Output of a DFT surrogate for possibly hypothetical materials:

At the ML-r²SCAN+D3 level, melt-quenched amorphous germanium-arsenic-tellurium (22 at.% Ge, 73 at.% As and 5 at.% Te) (remark: a learned potential made the glass) shows a formation energy of 0.03 eV per atom.
According to ML-r²SCAN, amorphous Al49Sr28Sb23 oxide (remark: a learned potential made the glass) has a formation energy of -2.86 eV per atom.
According to ML-r²SCAN, melt-quenched amorphous Al15.5Y9.2Si8.5Ta3.7O63.2 (remark: a learned potential made the glass) has a formation energy of -3.24 eV per atom.
According to ML-r²SCAN+D3, amorphous As33Ga27Te40 (remark: a learned potential made the glass) has a formation energy of -0.14 eV per atom.
According to ML-r²SCAN, amorphous Sb42Mg34Al13Zr11 oxynitride with 39% N (remark: a learned potential made the glass) has a formation energy of -1.75 eV per atom.
At the ML-r²SCAN level, melt-quenched amorphous Si17.8Y9.6Ta3.8Ti3.1O65.7 (remark: a learned potential made the glass) shows a formation energy of -3.18 eV per atom.
According to ML-r²SCAN+D3, melt-quenched amorphous selenium-sulfur (71 at.% Se and 29 at.% S) (remark: a learned potential made the glass) has a formation energy of 0.08 eV per atom.
At the ML-r²SCAN level, amorphous Si50Mg40Al10 oxide (remark: a learned potential made the glass) shows a formation energy of -2.95 eV per atom.
At the ML-r²SCAN level, melt-quenched amorphous Si19.9Al13.4Y7.3O36.2N23.1 (remark: a learned potential made the glass) shows a formation energy of -2.36 eV per atom.
At the ML-r²SCAN+D3 level, melt-quenched amorphous tellurium-selenium (15 at.% Te and 85 at.% Se) (remark: a learned potential made the glass) shows a formation energy of 0.09 eV per atom.
At the ML-r²SCAN level, melt-quenched amorphous Si18.8La13.1Ti3.6O64.5 (remark: a learned potential made the glass) shows a formation energy of -3.27 eV per atom.
At the ML-r²SCAN+D3 level, melt-quenched amorphous silicon-selenium-sulfur (18 at.% Si, 36 at.% Se and 46 at.% S) (remark: a learned potential made the glass) shows a formation energy of -0.28 eV per atom.
According to ML-r²SCAN, melt-quenched amorphous Si33.1Sr4.5O45.5N16.8 (remark: a learned potential made the glass) has a formation energy of -2.39 eV per atom.
At the ML-r²SCAN+D3 level, amorphous As9Ge2Si89 (remark: a learned potential made the glass) shows a formation energy of -0.46 eV per atom.
According to ML-r²SCAN, melt-quenched amorphous Si22.4La10.7Al1.4Y1.1O64.5 (remark: a learned potential made the glass) has a formation energy of -3.21 eV per atom.
According to ML-r²SCAN+D3, melt-quenched amorphous gallium-germanium-tellurium-selenium (6 at.% Ga, 29 at.% Ge, 26 at.% Te and 39 at.% Se) (remark: a learned potential made the glass) has a formation energy of -0.13 eV per atom.